Note: every value here is a machine-learned estimate of the named method's result; none was calculated or measured. Some random noise has been added.

For Cr(110) deposited over an amount of S equivalent to 0.33 ML on anti-CdI2-type Ta2C(01-12) (remark: not checked against measurements), the work of adhesion (energy per area to part the interface into relaxed surfaces, leaving the impurity where the energy is lower) expected from ML-DFT (r2SCAN) is 1.65 J m⁻².
With exchange and correlation described by ML-DFT (r2SCAN), the relaxed separation work for an interface holding Mg at a coverage of 0.81 ML between Cr(110) and N-terminated antiperovskite-type Ti3AlN(001) (remark: not checked against measurements) is about 2.1 J m⁻².
With the ML-r²SCAN+rVV10 functional, the relaxed separation work (lower of the values for leaving the impurity on the film or on the substrate) for an overlayer of Ni(111) on ZrO2(001) (baddeleyite type) with H at a coverage of 0.47 ML at the buried interface (remark: this method failed a lab check: a work of adhesion's change between two substrates) works out to 0.9 J m⁻².
We report the ML-DFT (r2SCAN) relaxed interfacial work of separation for the Ru(0001)/CuAl2-type Ni2B(101) stack with Zr at 0.20 monolayer coverage between the layers (remark: not checked against measurements) as 3.47 J m⁻².
Result for Bi(0001) on B-type pentoxide-type Nb2O5(111) with an amount of Zr equivalent to 2.00 ML between them (remark: not checked against measurements), ML-DFT (r2SCAN) level, relaxed work of separation (impurity left on the energetically preferred surface): about 2.1 J m⁻².
With exchange and correlation described by ML-DFT (r2SCAN), the interfacial work of separation for a film of CuAu(101) on Zr-terminated aluminium diboride-type ZrB2(0001) with an amount of C equivalent to 1/2 ML at the interface (remark: not checked against measurements) is 2.1 J m⁻².
We report the ML-r²SCAN+rVV10 relaxed adhesion energy (work per area to split the interface, minimized over which surface keeps the impurity) for the interface between Ir(111) and A-type sesquioxide-type La2O3(0001) containing 5.6e14 Cl atoms per square centimetre (remark: this method failed a lab check: a work of adhesion's change between two substrates) as 1.02 J m⁻².
For reference, the ML-r²SCAN+rVV10 relaxed work of separation for antifluorite-type Na2O(111) coated with Cr(110), with 5.8 O atoms per square nanometre at the boundary (remark: this method failed a lab check: a work of adhesion's change between two substrates) is 0.40 J m⁻².
ML-r²SCAN+rVV10 | Bi(0001) deposited over 1.2e15 atoms/cm² of S on V-terminated aluminium diboride-type VB2(0001) (remark: this method has passed no lab check, and failed one on pairs that react) | relaxed work of adhesion | about 0.40 J m⁻²
